Estimates, from a fitted model

ML-estimated formation enthalpy [eV/atom]
BaMg₃Mo₆O₂₂ is -2.4
La3AgH3Br7 is -1.7
MgP₂ is -0.53
RuSe₁.₈₈O₀.₁₂ is -0.58
LiYb₂H₇ is -0.55
MnP₂O₇ (P1̄) is -2.2
Sr3MgO4 is -3.0
ScGeIr₂ (Fm3̄m) is -0.8